Neural-network predictions for materials that may not exist (not first-principles results)

Compound & Space group & Functional & Estimated volume deformation potential of the minimum direct band gap [eV] \\
\hline
tetragonal NaBaZr2F11 & I4_1/a, #88 & ML-r²SCAN & -1.88 \\
triclinic Ca(Li2SO4)2(LiSO4)2 & P-1, #2 & ML-r²SCAN+rVV10 & -4.21 \\
monoclinic Ca2TeSe4 & P2_1/m, #11 & ML-r²SCAN+rVV10 & 0.69 \\
rhombohedral CaSc2As2O7 & R32, #155 & ML-r²SCAN & 0.46 \\